Q: What does ML-r2SCAN+rVV10 give for phosphorene monolayer/NbS₂?
A: The ideal work of separation (unrelaxed) is 0.36 J/m^2.

Q: What does ML-r2SCAN+rVV10 give for HfSe₂ monolayer/Bi(0001)?
A: The ideal work of separation (unrelaxed) is 0.29 J/m^2.

Q: What does ML-r2SCAN+rVV10 give for PtSe₂ monolayer/VS₂?
A: The ideal work of separation (unrelaxed) is 0.31 J/m^2.

Q: What does ML-r2SCAN+rVV10 give for monolayer TiS3 on Re(0001)?
A: The ideal work of separation (unrelaxed) is 3.77 J/m^2.

Task: estimate the ML-r2SCAN+rVV10 result for BiOBr monolayer/Hf(0001).
Answer: ideal work of separation (unrelaxed) 1.02 J/m^2

Q: What does ML-r2SCAN+rVV10 give for Bi₂Te₃ monolayer/HfSiS?
A: The ideal work of separation (unrelaxed) is 0.30 J/m^2.

Task: estimate the ML-r2SCAN+rVV10 result for BiOBr monolayer/NbSe₂.
Answer: ideal work of separation (unrelaxed) 0.23 J/m^2

Q: What does ML-r2SCAN+rVV10 give for ZrNCl monolayer/In(001)?
A: The ideal work of separation (unrelaxed) is 0.29 J/m^2.

Q: What does ML-r2SCAN+rVV10 give for monolayer SnS on CoSi2(110)?
A: The ideal work of separation (unrelaxed) is 1.46 J/m^2.

Task: estimate the ML-r2SCAN+rVV10 result for WSe₂ monolayer/Cu(111).
Answer: ideal work of separation (unrelaxed) 0.78 J/m^2

Task: estimate the ML-r2SCAN+rVV10 result for monolayer MoSSe (Se side down) on Ir(111).
Answer: ideal work of separation (unrelaxed) 1.17 J/m^2

Q: What does ML-r2SCAN+rVV10 give for antimonene monolayer/Au(111)?
A: The ideal work of separation (unrelaxed) is 0.95 J/m^2.

Q: What does ML-r2SCAN+rVV10 give for monolayer α-In2Se3 (octahedral In down) on Co(0001)?
A: The ideal work of separation (unrelaxed) is 2.21 J/m^2.

Q: What does ML-r2SCAN+rVV10 give for Bi₂Se₃ monolayer/Au(110)?
A: The ideal work of separation (unrelaxed) is 0.82 J/m^2.

Task: estimate the ML-r2SCAN+rVV10 result for InSe monolayer/Ir(111).
Answer: ideal work of separation (unrelaxed) 0.91 J/m^2

Task: estimate the ML-r2SCAN+rVV10 result for SnSe₂ monolayer/Zr(0001).
Answer: ideal work of separation (unrelaxed) 7.11 J/m^2

Q: What does ML-r2SCAN+rVV10 give for arsenene monolayer/Au(110)?
A: The ideal work of separation (unrelaxed) is 1.00 J/m^2.

Q: What does ML-r2SCAN+rVV10 give for HfSe₂ monolayer/Cu(110)?
A: The ideal work of separation (unrelaxed) is 1.00 J/m^2.

Task: estimate the ML-r2SCAN+rVV10 result for SnSe monolayer/Pt(111).
Answer: ideal work of separation (unrelaxed) 1.91 J/m^2

Q: What does ML-r2SCAN+rVV10 give for BiOBr monolayer/Bi(011̄2)?
A: The ideal work of separation (unrelaxed) is 0.25 J/m^2.

Q: What does ML-r2SCAN+rVV10 give for ZrS₂ monolayer/PdBi₂?
A: The ideal work of separation (unrelaxed) is 0.47 J/m^2.

Task: estimate the ML-r2SCAN+rVV10 result for h-BN monolayer/TiSe₂.
Answer: ideal work of separation (unrelaxed) 0.26 J/m^2

Q: What does ML-r2SCAN+rVV10 give for BiOCl monolayer/Zn(0001)?
A: The ideal work of separation (unrelaxed) is 0.28 J/m^2.

Task: estimate the ML-r2SCAN+rVV10 result for GeSe monolayer/TiS₂.
Answer: ideal work of separation (unrelaxed) 0.38 J/m^2